ML estimates for known or invented materials (not first-principles results)

Calculations on AlN(000-1) with a Mg2La overlayer with ML-r2SCAN yield an interfacial energy of 1.3 J m-2.

With ML-RPBE, we obtain for a (100)-oriented surface of tetragonal Ni12Si5 (P4/n, no. 85) a *CO adsorption energy ΔE from RPBE of -1.6 eV.

With ML-HSE06 + SOC, we obtain for In0.375Al0.25Ga0.375P/AlAs0.6875Sb0.3125 on GaAs(110) (remark: this method failed a lab check) a valence band lineup (In0.375Al0.25Ga0.375P measured from AlAs0.6875Sb0.3125) of -0.7 eV.

With ML-r2SCAN, we obtain for a (011)-oriented surface of orthorhombic potassium formate (Cmcm, no. 63) a surface formation energy of 0.2 J m-2.

With ML-r2SCAN, we obtain for a dilute Si solute in Co (Fm-3m) a ΔH_sol (elemental solute reference) of -1.1 eV.

Calculations on monolayer BiOBr/Au(111) with ML-r2SCAN+rVV10 yield an unrelaxed work of adhesion of 0.4 J m-2.

Calculations on a Cr dopant on a Te site (Cr_Te) in tetragonal tellurium dioxide (P41212, no. 92) with ML-r2SCAN with HSE06 band edges (remark: further charges may be stable) yield a trap level Et − Ev (0/1-) of 1.8 eV.

With ML-r2SCAN+rVV10, we obtain for Mg2CdSeS2 (P3m1) a directionally averaged lattice thermal conductivity κl at 300 K for a monoisotopic composition (Peierls–Boltzmann equation, r2SCAN) of 10 W/mK.

Calculations on tetragonal La3Ga5B2 (P4/mbm, no. 127) with ML-r2SCAN yield a rigidity modulus of 51 GPa.

With ML-r2SCAN, we obtain for monoclinic KFe4N4 (C2, no. 5) a Drude plasma frequency of 1.0 eV.

Calculations on MnPd2(CN)8·8H2O (P-1) with ML-HSE06 yield a predicted electronic band gap of 3.0 eV.

With ML-r2SCAN, we obtain for the (113) surface of FeNiRh4Al2 (P4/mmm) a vacuum work function of 4.6 eV.

Calculations on monolayer WSe2 on TaN(100) with ML-r2SCAN+rVV10 with HSE06 band edges (remark: this method failed a lab check) yield an n-type Schottky barrier height of 0.4 eV.

Calculations on tetragonal AlZrN2 (P4/mmm, no. 123) with ML-r2SCAN yield a bulk modulus of 246 GPa.

Calculations on the (100) surface of LaHfMg6Rh4 (I-4m2) with ML-r2SCAN yield a vacuum work function of 3.5 eV.

With ML-HSE06, we obtain for amorphous Al17Ga34Ge8Se41 (remark: a learned potential made the glass) a predicted bandgap energy with band tails omitted of 2.3 eV.

Calculations on monoclinic MgZn7Hg8S2O14 (C2/m, no. 12) with ML-r2SCAN, quasi-harmonic to first order yield a r²SCAN orientation-averaged coefficient of linear thermal expansion at 300 K of 8 10⁻⁶/K.

Calculations on a dilute Al solute in rhombohedral selenium (R-3m, no. 166) with ML-r2SCAN+rVV10 yield a ΔH_sol (elemental solute reference) of -1.3 eV.

With ML-r2SCAN, we obtain for orthorhombic Ba2ZnBi2 (Ibam, no. 72) a directionally averaged lattice thermal conductivity κl at 300 K for a monoisotopic composition (Peierls–Boltzmann equation, r2SCAN) of 1.3 W/mK.

Calculations on a-Ga9Ge4S87 with ML-HSE06 (remark: a learned potential made the glass) yield a predicted bandgap energy with band tails omitted of 2.7 eV.

Calculations on Si(110) with a VP4 overlayer with ML-r2SCAN with HSE06 band edges (remark: this method failed a lab check) yield an n-type Schottky barrier height of 0.4 eV.

Calculations on P and Se on each other's sites in orthorhombic AlPSe2S2 (P222, no. 16) (charge: 0) with ML-r2SCAN yield a formation energy of a pair of neighbouring anti-site defects of 2.9 eV.

With ML-r2SCAN+U, we obtain for triclinic Na4Mn2VO9 (P-1, no. 2) a hole effective mass mh* of 12 m₀.

With ML-r2SCAN+rVV10, we obtain for C11H8AuCl2B (Cc) a formation energy from the elements of -0.1 eV/atom.

Calculations on monolayer ZrS2/V(100) with ML-r2SCAN+rVV10 yield an unrelaxed work of adhesion of 4.2 J m-2.

Calculations on cubic Tm3Cu3Sb4 (I-43d, no. 220) with ML-optB86b-vdW yield a formation energy from the elements of -0.7 eV/atom.

With ML-r2SCAN, we obtain for PtGe2 on ZnTe(001) an interfacial energy of 0.8 J m-2.

With ML-HSE06 + SOC, we obtain for the junction between Al0.0625Ga0.9375As0.4375Sb0.5625 and HgMgSe (Hg fraction 0.4375), coherently strained to (001)-oriented InAs (remark: this method failed a lab check) a valence band lineup (Al0.0625Ga0.9375As0.4375Sb0.5625 measured from Hg0.4375Mg0.5625Se) of 1.3 eV.

Calculations on orthorhombic NaCa2GaO4 (Cmmm, no. 65) with an ML model of an optimally tuned hybrid yield a predicted electronic band gap of 5.6 eV.

With ML-r2SCAN, we obtain for Ti and B on each other's sites in orthorhombic TiCr2B4 (Immm, no. 71) (charge: 0) a formation energy of a pair of neighbouring anti-site defects of 5.7 eV.

With ML-HSE06, we obtain for a F dopant on an O site (F_O) in monoclinic Ba2Bi2O5 (P21/c, no. 14) (remark: further charges may be stable) a trap level Et − Ev (0/1-) of 2.6 eV.

Calculations on SrTiO3/KTa0.75Nb0.25O3 on SrTiO3(001) with an ML model of a dielectric-dependent hybrid + SOC (remark: this method failed a lab check) yield a conduction band lineup (KTa0.75Nb0.25O3 measured from SrTiO3) of -0.3 eV.